Surrogate-model predictions

When the Sn-Te pair (Sn_Al–Te_As) in aluminium arsenide is calculated with ML-estimated HSE06 (remark: shallow levels aren't counted), the (2+/0) thermodynamic transition level above the valence band edge is 1.82 eV.
When the Li-Fe pair (Li_Hf–Feᵢ) in monoclinic hafnium(IV) oxide is calculated with surrogate HSE06 (remark: shallow levels aren't counted), the (0/1-) thermodynamic transition level above the valence band edge is 2.78 eV.
When the Li-Zr pair (Li_B–Zr_B) in h-boron nitride is calculated with ML-HSE06 (remark: shallow levels aren't counted), the (0/1-) thermodynamic transition level above the valence band edge is 2.08 eV.
When the Sr-vacancy pair (Sr_Ga–V_As) in gallium monoarsenide is calculated with estimated HSE06 (remark: shallow levels aren't counted), the (2+/0) thermodynamic transition level above the valence band edge is 0.29 eV.
We ran ML-HSE06 on the C-Mn pair (C_Ga–Mnᵢ) in gallium mononitride (remark: shallow levels aren't counted) and found that its (4+/3+) thermodynamic transition level above the valence band edge is 0.31 eV.
When Mg on In's site next to P on O's site in bixbyite In2O3 [Ia-3] is calculated with ML-estimated HSE06 (remark: shallow levels aren't counted), the (4+/2+) thermodynamic transition level above the valence band edge is 1.8 eV.
We ran ML-predicted HSE06 on the Mg-Ta pair (Mg_La–Ta_Al) in rhombohedral lanthanum aluminium oxide (remark: shallow levels aren't counted) and found that its (2+/1+) thermodynamic transition level above the valence band edge is 0.12 eV.
We ran ML-estimated HSE06 on the Si-Fe pair (Si_As–Feᵢ) in cubic boron monoarsenide [No. 216] (remark: shallow levels aren't counted) and found that its (1+/0) thermodynamic transition level above the valence band edge is 0.67 eV.
We ran ML-estimated HSE06 on the K-Mo pair (K_Ga–Mo_Ga) in β-gallium sesquioxide (remark: shallow levels aren't counted) and found that its (0/1-) thermodynamic transition level above the valence band edge is 2.76 eV.
When Se on O's site next to interstitial Cl in monoclinic ZrO2 [P21/c] is calculated with ML-predicted HSE06 (remark: shallow levels aren't counted), the (3+/1+) thermodynamic transition level above the valence band edge is 1.61 eV.
We ran ML-predicted HSE06 on the Ti-C pair (Ti_Al–Cᵢ) in alpha-aluminum(III) oxide (remark: shallow levels aren't counted) and found that its (1+/0) thermodynamic transition level above the valence band edge is 3.93 eV.
We ran surrogate HSE06 on the Hf-Zn pair (Hf_Zr–Zn_Zr) in zircon-type ZrSiO₄ (remark: shallow levels aren't counted) and found that its (1+/0) thermodynamic transition level above the valence band edge is 0.34 eV.
We ran ML-estimated HSE06 on the Mg-Y pair (Mg_Si–Y_Si) in tetragonal hafnium(IV) silicate [No. 141] (remark: shallow levels aren't counted) and found that its (2-/3-) thermodynamic transition level above the valence band edge is 2.26 eV.
When the Hf-Na pair (Hf_Ga–Naᵢ) in gallium(III) antimonide is calculated with ML-predicted HSE06 (remark: shallow levels aren't counted), the (2+/0) thermodynamic transition level above the valence band edge is 0.63 eV.
When Al on C's site next to interstitial Ni in C [Fd-3m] is calculated with ML-predicted HSE06 (remark: shallow levels aren't counted), the (0/1-) thermodynamic transition level above the valence band edge is 3.54 eV.
When the Ag-Ba pair (Ag_Ge–Ba_Ge) in germanium is calculated with surrogate HSE06 (remark: shallow levels aren't counted), the (1+/0) thermodynamic transition level above the valence band edge is 0.14 eV.